Values estimated by a neural network for real and hypothetical materials (not first-principles results):

Crystal & Method & Valence band step from MoS$_{2}$ to CrSBr [eV] \\
\hline
orthorhombic chromium sulfide bromide (001)/hexagonal molybdenum disulfide (0001) heterostructure & ML-r²SCAN+rVV10 with HSE06 band edges & -1.19 \\